Crystal, Space group, System, Functional, Remark, Result
Ta₃BiP₆O₂₄, #146, -, ML-r2SCAN meta-GGA, -, high-frequency relative permittivity 3.15
Ag₂₃RbS₈Br₈ (100) surface, #5, -, ML-r2SCAN meta-GGA, -, surface formation energy 0.21 J m-2
monolayer SnS2 on PtTe2, -, -, ML-r²SCAN+rVV10, -, unrelaxed separation energy per unit area 0.26 J m-2
intermetallic La₂Pt₉Ga, #65, "neutral vacant La site (Va_La), La-rich", ML-r2SCAN meta-GGA, -, formation energy 5.83 eV
amorphous AlNdO₃/gallium nitride interface, -, -, ML-r²SCAN with hybrid band edges, a learned potential made the glass; this method failed a lab check; 4f levels left out, conduction-band offset ΔE_c (AlNdO₃ relative to GaN) 1.94 eV
amorphous SiO2/HfO2 with an oxide layer of 50% Sr and 50% Ta, -, -, ML-r2SCAN meta-GGA, a learned potential made the glass; this method failed a lab check; the HfO2 is largely crystalline, gate threshold voltage shift -0.639 V
Th₃P₂N₂ (0001) surface, #166, from the bulk band edges, ML-r2SCAN meta-GGA, -, ionization potential (IP) 4.67 eV
intermetallic CaPdMg (201) surface, #62, -, ML-r2SCAN meta-GGA, -, E_vac − E_F 3.15 eV
Y5Au2Ge, I4/mcm, -, ML-r2SCAN meta-GGA, -, heat of formation -0.78 eV/atom
strontium titanate (100) [Pm-3m] covered by strontium telluride (100) [Fm-3m], -, -, ML-r²SCAN+rVV10, this method failed a lab check, ideal work of separation 0.67 J m-2
intermetallic Sr₂CaMo₂, #127, -, ML-r2SCAN meta-GGA, -, predicted band-gap energy 0.00 eV
LaOF (lanthanum oxyfluoride), #129, "Mn on the La site (Mn_La), in the growth that favours it most", ML-r²SCAN with HSE06 band edges, further charges may be stable, formation energy with the Fermi level at midgap 1.08 eV
intermetallic Lu₃Fe₇Co₂ (01-18) surface, #166, -, ML-r2SCAN meta-GGA, -, E_vac − E_F 3.67 eV
indium gallium oxide In₃Ga₅O₁₂, #230, "(211) face, from the bulk band edges", ML-r²SCAN+U, -, ionization potential (IP) 7.73 eV
glassy Si₀.₈₇N₀.₀₈H₀.₀₅ (2.337 g/cm3), -, -, ML-r²SCAN+rVV10, a learned potential made the glass, Young's modulus 117 GPa
largely disordered Zr₃Ca/amorphous alumina interface, -, -, ML-r2SCAN meta-GGA, a learned potential made the glass; this method failed a lab check, effective work function 3.33 eV
amorphous Ti55P29B16, -, -, ML-r2SCAN meta-GGA, a learned potential made the glass, volumetric mass density 4.46 g/cm^3
ML zirconium trisulfide on an AuIn₂(111) electrode, -, -, ML-r²SCAN+rVV10, -, unrelaxed separation energy per unit area 0.45 J m-2
Hf₂S (dihafnium sulfide), #194, "interstitial S diffusion, path: the easiest", ML-r²SCAN on a learned potential's paths, -, E_mig 2.07 eV
Sr₃Si₂Pb₆O₉ (110) surface, #8, from the bulk band edges, ML-HSE06 hybrid DFT, -, ionization potential (IP) 4.00 eV
Sr2CoGe2O7, P-421m, "(110) surface, from the bulk band edges", ML-r²SCAN+U, -, ionization potential (IP) 4.99 eV
bismuth gold sulfide Bi₃AuS₂, #164, -, ML-r2SCAN meta-GGA, -, predicted band-gap energy 0.00 eV
samarium magnesium iridium oxide Sm₂MgIrO₆, #14, -, ML-r2SCAN meta-GGA, 4f levels left out, predicted band-gap energy 0.25 eV
gadolinium tin selenide Gd₂SnSe₅, #62, (101) face, ML-r2SCAN meta-GGA, -, ionization potential (IP) 5.42 eV
beta-cobalt, -, isolated As solute atom, ML-r2SCAN meta-GGA, -, enthalpy of dissolution of the solute from its elemental form 0.03 eV
gallium technetium oxide GaTcO₃, #12, -, ML-r2SCAN meta-GGA, -, shear modulus G 71 GPa
rubidium potassium nickel fluoride Rb₂KNi₂F₇, #139, -, ML-r²SCAN+U, -, conduction-band effective mass 5.3 m0
WRh3 on Ge(110), -, -, ML-r2SCAN meta-GGA, -, interface energy E_int 0.31 J m-2
barium tin sulfide Ba₂Sn₂S₅, #36, -, ML-r²SCAN+rVV10, -, conduction-band effective mass 0.59 m0
amorphous Ta₀.₉Hf₀.₁O₂.₄₅/4H-SiC interface, -, -, ML-r²SCAN with hybrid band edges, a learned potential made the glass; this method failed a lab check, conduction-band offset ΔE_c (Ta₀.₉Hf₀.₁O₂.₄₅ relative to 4H-SiC) 0.37 eV
"In₀.₅₆₂₅Ga₀.₄₃₇₅As₀.₈₇₅P₀.₁₂₅–InₓAl₁₋ₓAs (x = 0.125) heterointerface, strained to MgS (110)", -, -, ML-HSE06 + spin-orbit coupling, this method failed a lab check, band offset VBM(In₀.₅₆₂₅Ga₀.₄₃₇₅As₀.₈₇₅P₀.₁₂₅) − VBM(In₀.₁₂₅Al₀.₈₇₅As) 0.59 eV
ML hafnium diselenide on a niobium disulfide electrode, -, -, ML-r²SCAN+rVV10, -, unrelaxed separation energy per unit area 0.27 J m-2